At the ML-r²SCAN level, ZnSn15 [P-6m2] shows an ωp of 4.4 eV. At the ML-r²SCAN level, NiTcV6 [Cmmm] shows an ωp of 4.2 eV. At the ML-r²SCAN level, Sc2TiMn2Ge3 [P4mm] shows an ωp of 2.1 eV. At the ML-r²SCAN level, BiSnTh8La4C3Se6 [Cmcm] shows an ωp of 2.4 eV. At the ML-r²SCAN level, Ti2ZrSr6C9 [Pnma] shows an ωp of 1.2 eV. According to ML-r²SCAN, CrBaSe3 [P6_3/mmc] has an ωp of 2.0 eV. According to ML-r²SCAN, PbAlTa6 [Pm-3] has an ωp of 3.8 eV. At the ML-r²SCAN level, Pb3PtPd6Al7Ti [I-4] shows an ωp of 3.4 eV. At the ML-r²SCAN level, Au9Ag3Zn8Ac4 [Pcca] shows an ωp of 3.8 eV. According to ML-r²SCAN, Ca2Pt4InAl3 [P4/nmm] has an ωp of 4.6 eV. According to ML-r²SCAN, Ni2LaBaAs2 [P-3m1] has an ωp of 3.1 eV. At the ML-r²SCAN+rVV10 level, AgBa12SbN6 [R3m] shows an ωp of 0.8 eV.